hexagonal NbTaS$_{4}$ [P$\bar{6}$m2, No. 187] was studied in ML-DFT-r2SCAN, where its imaginary part of the interband dielectric function at 1.25 eV equals 1.42. Within ML-DFT-r2SCAN, orthorhombic Al$_{5}$Pt$_{6}$Mo [Cmmm, No. 65] is found to have an optical absorption per unit volume of a small spherical particle in water between 400 and 700 nm of 14.7 μm²/μm³.